Properties predicted by machine learning for possibly hypothetical materials:

Compound & Symmetry & Case & Method & Remark & Ionization energy [eV] \\
\hline
GePb2S5 & Pccn & (011) surface, from the bulk band edges & ML-r²SCAN+rVV10 & - & 5.44 \\
Bi2AlO5 & P1 & (1-20) surface, from the bulk band edges & ML-HSE06 & - & 6.76 \\
C9H8O & P2_1/c & (1 1 1) surface, from the bulk band edges & ML-r2SCAN & - & 5.52 \\
BBa2FN2 & Pnma & (2 1 0) surface, from the bulk band edges & ML-r2SCAN & - & 3.45 \\
Mg2OS & Pmmn & (1 0 0) surface, from the bulk band edges & ML-HSE06 & - & 5.81 \\
F42Mg7PoSi6 & R-3 & (21-31) surface, from the bulk band edges & ML-r2SCAN & - & 9.64 \\
Ba2CaIr2 & P3_221 & (21-30) surface, from the bulk band edges & ML-r2SCAN & - & 2.41 \\
S & C2 & (1 7 0) surface, from the bulk band edges & ML-HSE06 & - & 6.19 \\
ErPS & Pnma & (0 0 1) surface, from the bulk band edges & ML-r2SCAN & 4f levels left out & 5.67 \\
BeCrF6Sn & P1 & (1 0 0) surface, from the bulk band edges & ML-HSE06 & - & 6.18 \\
Ca3W2O9 & C2/c & (001) surface, from the bulk band edges & ML-r2SCAN & - & 6.14 \\
Ca13CoO16SSr3 & Pnma & (1 0 1) surface, from the bulk band edges & ML-r2SCAN & - & 3.47 \\